Compound  Symmetry  Functional  ε2^inter(2 eV)
Mg5 Y6  No. 12  ML-DFT-r2SCAN  16
Ag6 Al1 Zn1  No. 123  ML-DFT-r2SCAN  5.9
Ba3 Mg1 Zn2  No. 123  ML-DFT-r2SCAN  13
C1 Co1 La1  No. 131  ML-DFT-r2SCAN  18